# Neural-network predictions for known or invented materials (not simulated directly)

We ran ML-r2SCAN+U on a (10-1) slab of SrV₂O₆ (strontium metavanadate) [C2/m, No. 12] and found that its γ_surf is 0.46 J/m².
We ran an ML model of a dielectric-dependent hybrid with spin–orbit coupling on a PbZrO₃/Pb₀.₅Sr₀.₅ZrO₃ heterostructure, coherently strained to (001)-oriented PbZr₀.₇₅Sn₀.₂₅O₃ (remark: this method failed a lab check) and found that its hole barrier from PbZrO₃ into Sr₀.₅Pb₀.₅ZrO₃ is -0.01 eV.
We ran ML-r2SCAN meta-GGA on Y8PdCu2 [C2/m] and found that its electrical resistivity at 300 K is 118 micro-ohm cm.
We ran ML-r2SCAN+U on CsCuInP₆O₁₈ [P-1, No. 2] (at T = 300 K) and found that its lattice thermal conductivity κ_pure of isotopically pure material is 1.14 W m⁻¹ K⁻¹.
When Gd₇ScCr₁₂O₄₈ [R3, No. 146] is calculated with ML-HSE06 hybrid DFT, the clamped-ion dielectric permittivity ε(∞) is 3.12.
When CsRbY2S4 [P-6m2] is calculated with ML-r2SCAN+rVV10, the hole effective mass m_h* is 1.22 m_e.
We ran ML-HSE06 hybrid DFT on a Nb_Zr center in SrZr(PO₄)₂ [P-1, No. 2] (remark: further charges may be stable) and found that its (0/1−) thermodynamic transition level above the valence band edge is 4.57 eV.
We ran an ML model of a learned potential on glassy Ge–Sb–S (33 at.% Ge, 61 at.% Sb and 6 at.% S) and found that its ρ is 5.55 g/cc.
We ran ML-HSE06 with spin–orbit coupling on In0.125Al0.25Ga0.625As/GaAs on GaAs(001) (remark: this method failed a lab check) and found that its electron barrier from In₀.₁₂₅Al₀.₂₅Ga₀.₆₂₅As into GaAs is -0.09 eV.
We ran ML-r2SCAN meta-GGA on the amorphous HfO₂/crystalline V₃MoN₄ interface (remark: a learned potential made the glass) and found that its unrelaxed W_ad is 1.84 J/m².
When PbMoO₄ (lead(II) molybdate) [I4₁/amd, No. 141] is calculated with ML-HSE06 hybrid DFT, the clamped-ion dielectric permittivity ε(∞) is 3.99.
When NiPt₄Cu₃ [I4/mmm, No. 139] is calculated with ML-r2SCAN meta-GGA, the shear modulus is 75 GPa.
When NaEr6NI12 [R-3] is calculated with ML-r2SCAN+rVV10 (remark: without LO-TO splitting), the ω_max(Γ) is 341 cm^-1.
When K(NH₃)₂Br [C2/c, No. 15] is calculated with ML-r2SCAN+rVV10, the hole effective mass m_h* is 5.4 m_e.
When a NaTaO₃/Ba₀.₅Pb₀.₅Hf₀.₂₅Ge₀.₇₅O₃ heterostructure, coherently strained to (001)-oriented NaNbO₃ is calculated with an ML model of a dielectric-dependent hybrid with spin–orbit coupling (remark: this method failed a lab check), the electron barrier from NaTaO₃ into Ba₀.₅Pb₀.₅Hf₀.₂₅Ge₀.₇₅O₃ is -0.18 eV.
When W at infinite dilution in Ag (elemental silver) [Fm-3m, No. 225] is calculated with ML-r2SCAN meta-GGA, the heat of solution with respect to the pure elemental solute is 3.40 eV.
When a (010) slab of BaWO₄ (barium tungsten oxide) [Pbcm, No. 57] (from the bulk band edges) is calculated with ML-HSE06 hybrid DFT, the ionization energy is 7.39 eV.
We ran ML-r2SCAN+rVV10 with HSE06 band edges on GdVO₄(110) on top of AgCu₂PS₄(110) (remark: 4f levels left out) and found that its hole barrier from GdVO₄ into AgCu₂PS₄ is -3.06 eV.
When the (0001) Hf₈VInAu₆ surface [P-6m2, No. 187] is calculated with ML-r2SCAN meta-GGA, the γ_surf is 1.60 J/m².
When MgB₂(10-11)/HfGeTe₄(010) is calculated with ML-r2SCAN+rVV10 (remark: this method failed a lab check), the interface separation energy is 0.70 J/m².
We ran ML-r2SCAN+rVV10 on glassy Si-Mg-O-N (cation ratio Si:Mg = 54:46, N/(N+O) = 0.58) (remark: a learned potential made the glass) and found that its E_form is -1.89 eV/atom.
We ran an ML model of a learned potential on glassy silicon scandium oxide (Sc/(Si+Sc) = 0.15) and found that its ρ is 2.33 g/cc.
We ran ML-HSE06 hybrid DFT on a substitutional vanadium impurity at the beryllium site in BeSiAsP [Cc, No. 9] (remark: further charges may be stable) and found that its (0/1−) thermodynamic transition level above the valence band edge is 1.78 eV.
When a Zr_Sc center in ordered Sc₀.₂₅Ga₀.₇₅N [Cm, No. 8] is calculated with ML-HSE06 hybrid DFT (remark: further charges may be stable), the (1+/0) thermodynamic transition level above the valence band edge is 3.37 eV.
When LiY7Mg3Zr3O20 [Cc] is calculated with ML-r2SCAN meta-GGA, the bulk modulus K is 144 GPa.
We ran ML-r2SCAN+rVV10 on Rb₂S(111)/CaTiO₃(010) (remark: this method failed a lab check) and found that its interface separation energy is 0.71 J/m².
When GdKGe₂₈Te₆Se₂₄ [Pm, No. 6] is calculated with ML-r2SCAN meta-GGA, the estimated energy gap is 0.88 eV.
When Mn₂CoPt₃ [R32, No. 155] is calculated with ML-r2SCAN meta-GGA, the electrical resistivity at 300 K is 21.1 micro-ohm cm.
We ran ML-r2SCAN+rVV10 with HSE06 band edges on Fm-3m Ag(111) on Fm-3m CaSe(100) (remark: this method failed a lab check) and found that its electron injection barrier is 0.95 eV.
When the (010) AsTaO₅ surface [P2₁2₁2₁, No. 19] is calculated with ML-r2SCAN meta-GGA, the ionization energy is 8.75 eV.
We ran ML-r2SCAN meta-GGA on Sr and La on each other's sites in Sr4La2Cu6O13 [Fmmm] (charge: 0) and found that its energy required to interchange two atoms on nearby lattice sites is 0.57 eV.
We ran ML-r2SCAN meta-GGA on Li5TaPbO7 [R-3c] and found that its static dielectric constant κ is 23.0.